amorphous H53Al38Li9 oxide by ML-r2SCAN with HSE06's shift (remark: a learned potential made the glass; this method failed a lab check) → predicted Tauc-plot optical bandgap 6.05 eV
amorphous Si68Al18Fe14 oxynitride with 46% N by ML-r2SCAN with HSE06's shift (remark: a learned potential made the glass; this method failed a lab check) → predicted Tauc-plot optical bandgap 4.11 eV
amorphous Ge78Ti15Bi7 oxide by ML-r2SCAN with HSE06's shift (remark: a learned potential made the glass; this method failed a lab check) → predicted Tauc-plot optical bandgap 4.80 eV
amorphous Al61Si31Zr8 oxide by ML-r2SCAN with HSE06's shift (remark: a learned potential made the glass; this method failed a lab check) → predicted Tauc-plot optical bandgap 5.75 eV
a-AlSiON (24 at.% Al, 16.7 at.% Si, 39.1 at.% O and 20.2 at.% N) by ML-r2SCAN with HSE06's shift (remark: a learned potential made the glass; this method failed a lab check) → predicted Tauc-plot optical bandgap 5.17 eV
a-SiAlZrON (22.8 at.% Si, 7.8 at.% Al, 5 at.% Zr, 58.6 at.% O and 5.8 at.% N) by ML-r2SCAN with HSE06's shift (remark: a learned potential made the glass; this method failed a lab check) → predicted Tauc-plot optical bandgap 5.10 eV
amorphous Hf66Zr24Y10 oxide by ML-r2SCAN with HSE06's shift (remark: a learned potential made the glass; this method failed a lab check) → predicted Tauc-plot optical bandgap 5.31 eV
a-Ge-As-Sb (33 at.% As and 16 at.% Sb, balance Ge) by ML-r2SCAN with HSE06's shift (remark: a learned potential made the glass; this method failed a lab check) → predicted Tauc-plot optical bandgap 0.36 eV
a-AlHfSiON (16.4 at.% Al, 14 at.% Hf, 10.7 at.% Si, 28.9 at.% O and 30 at.% N) by ML-r2SCAN with HSE06's shift (remark: a learned potential made the glass; this method failed a lab check) → predicted Tauc-plot optical bandgap 3.97 eV
amorphous Al65Hf9Te26 by ML-r2SCAN with HSE06's shift (remark: a learned potential made the glass; this method failed a lab check) → predicted Tauc-plot optical bandgap 1.68 eV
amorphous Al33Te49S18 by ML-r2SCAN with HSE06's shift (remark: a learned potential made the glass; this method failed a lab check) → predicted Tauc-plot optical bandgap 1.33 eV
amorphous tantalum lanthanum silicon oxide (Ta0.8La0.13Si0.07O2.335) by ML-r2SCAN with HSE06's shift (remark: a learned potential made the glass; this method failed a lab check) → predicted Tauc-plot optical bandgap 4.77 eV
amorphous zirconium titanium lanthanum oxide (Ti/(Zr+Ti+La) = 0.27, La/(Zr+Ti+La) = 0.22) by ML-r2SCAN with HSE06's shift (remark: a learned potential made the glass; this method failed a lab check) → predicted Tauc-plot optical bandgap 4.51 eV
a-SiZnScON (28.8 at.% Si, 4.9 at.% Zn, 3.7 at.% Sc, 51.3 at.% O and 11.3 at.% N) by ML-r2SCAN with HSE06's shift (remark: a learned potential made the glass; this method failed a lab check) → predicted Tauc-plot optical bandgap 5.17 eV
a-Se-Ge-In (37 at.% Ge and 11 at.% In, balance Se) by ML-r2SCAN with HSE06's shift (remark: a learned potential made the glass; this method failed a lab check) → predicted Tauc-plot optical bandgap 0.80 eV
a-Te-Al (7 at.% Al, balance Te) by ML-r2SCAN with HSE06's shift (remark: a learned potential made the glass; this method failed a lab check) → predicted Tauc-plot optical bandgap 0.54 eV
amorphous zinc indium silicon oxide (In/(Zn+In+Si) = 0.18, Si/(Zn+In+Si) = 0.16) by ML-r2SCAN with HSE06's shift (remark: a learned potential made the glass; this method failed a lab check) → predicted Tauc-plot optical bandgap 2.62 eV
amorphous Hf51Sr38Bi11 oxide by ML-r2SCAN with HSE06's shift (remark: a learned potential made the glass; this method failed a lab check) → predicted Tauc-plot optical bandgap 4.34 eV
a-Se-Te-Ge (23 at.% Te and 18 at.% Ge, balance Se) by ML-r2SCAN with HSE06's shift (remark: a learned potential made the glass; this method failed a lab check) → predicted Tauc-plot optical bandgap 1.24 eV
amorphous Sb31S62Te7 by ML-r2SCAN with HSE06's shift (remark: a learned potential made the glass; this method failed a lab check) → predicted Tauc-plot optical bandgap 1.49 eV
a-Sb-Se-Ba-S (34 at.% Se, 9 at.% Ba and 4 at.% S, balance Sb) by ML-r2SCAN with HSE06's shift (remark: a learned potential made the glass; this method failed a lab check) → predicted Tauc-plot optical bandgap 0.77 eV
amorphous silicon yttrium aluminum oxide (Y/(Si+Y+Al) = 0.35, Al/(Si+Y+Al) = 0.24) by ML-r2SCAN with HSE06's shift (remark: a learned potential made the glass; this method failed a lab check) → predicted Tauc-plot optical bandgap 6.31 eV
amorphous niobium tantalum lanthanum oxide (Ta/(Nb+Ta+La) = 0.38, La/(Nb+Ta+La) = 0.17) by ML-r2SCAN with HSE06's shift (remark: a learned potential made the glass; this method failed a lab check) → predicted Tauc-plot optical bandgap 4.40 eV
amorphous Si48B34Ca18 oxide by ML-r2SCAN with HSE06's shift (remark: a learned potential made the glass; this method failed a lab check) → predicted Tauc-plot optical bandgap 7.06 eV